| compound | theory | remark | work of separation [J m-2] |
|---|---|---|---|
| Ga(010) in contact with V₂C(110) | ML-r²SCAN+rVV10 | this method failed a lab check | 3.3 |
| Al(001) in contact with HfSi(111) | ML-r²SCAN+rVV10 | this method failed a lab check | 2.4 |
| Pt(001) in contact with AlPO₄(101̄2) | ML-r²SCAN+rVV10 | this method failed a lab check | 0.7 |
| Na(110) on Zr-ended SrZrO3(101) (orthorhombic perovskite structure) | ML-r²SCAN+rVV10 | this method failed a lab check | 0.7 |
| CuZn(110) on ZrSiO4(100) (zircon structure) | ML-r²SCAN+rVV10 | this method failed a lab check | 0.7 |
| Rh(111) in contact with NbO(110) | ML-r²SCAN+rVV10 | this method failed a lab check | 4.0 |
| AgMg(110) in contact with LiCl(110) | ML-r²SCAN+rVV10 | this method failed a lab check | 0.4 |
| In(101) in contact with InTaO₄(010) | ML-r²SCAN+rVV10 | this method failed a lab check | 0.8 |
| Pd(001) in contact with O-ended PtCoO₂(0001) | ML-r²SCAN+rVV10 | this method failed a lab check | 2.8 |
| Au(111) in contact with MgF₂(100) | ML-r²SCAN+rVV10 | this method failed a lab check | 0.3 |
| Zn(0001) in contact with IrSi(010) | ML-r²SCAN+rVV10 | this method failed a lab check | 2.3 |
| Ir(111) in contact with BeO(112̄0) | ML-r²SCAN+rVV10 | this method failed a lab check | 0.8 |
| Pb(001) on LiF(110) (rock salt structure) | ML-r²SCAN+rVV10 | this method failed a lab check | 0.3 |
| Al(001) in contact with Li₂SiO₃(100) | ML-r²SCAN+rVV10 | this method failed a lab check | 0.4 |
| CuAu(101) in contact with SrF₂(110) | ML-r²SCAN+rVV10 | this method failed a lab check | 0.5 |
| Ti(0001) in contact with LaGaO₃(010) | ML-r²SCAN+rVV10 | this method failed a lab check | 4.2 |
| Au(001) in contact with rutile-type GeO₂(101) | ML-r²SCAN+rVV10 | this method failed a lab check | 0.9 |
| Pb(111) in contact with rutile-type SiO₂(100) | ML-r²SCAN+rVV10 | this method failed a lab check | 0.3 |
| Ni(001) in contact with Al₂SiO₅(101) | ML-r²SCAN+rVV10 | this method failed a lab check | 1.1 |
| Sc(0001) on HfN(110) (rock salt structure) | ML-r²SCAN+rVV10 | this method failed a lab check | 4.0 |
| Ir(001) in contact with KCl(001) | ML-r²SCAN+rVV10 | this method failed a lab check | 0.5 |
| Na(110) in contact with anatase-type TiO₂(001) | ML-r²SCAN+rVV10 | this method failed a lab check | 1.3 |
| Mo(110) in contact with TiB(210) | ML-r²SCAN+rVV10 | this method failed a lab check | 4.8 |
| Au(001) on Sc-ended ScB2(0001) (aluminium diboride structure) | ML-r²SCAN+rVV10 | this method failed a lab check | 4.1 |
| Sr(111) in contact with TiSi-ended Ti₅Si₃(0001) | ML-r²SCAN+rVV10 | this method failed a lab check | 1.7 |
| Sc(0001) in contact with ScB₂(101̄1) | ML-r²SCAN+rVV10 | this method failed a lab check | 3.2 |
| Ca(001) in contact with Si-ended V₃Si(111) | ML-r²SCAN+rVV10 | this method failed a lab check | 1.9 |
| Pb(111) in contact with MoB(110) | ML-r²SCAN+rVV10 | this method failed a lab check | 1.6 |
| Au(001) in contact with ThO₂(110) | ML-r²SCAN+rVV10 | this method failed a lab check | 0.9 |
| K(110) in contact with SnO₂(110) | ML-r²SCAN+rVV10 | this method failed a lab check | 1.5 |
| Cu₃Au(111) in contact with Y₂SiO₅(001) | ML-r²SCAN+rVV10 | this method failed a lab check | 0.9 |
| Nb(110) in contact with ZrSiO₄(100) | ML-r²SCAN+rVV10 | this method failed a lab check | 1.5 |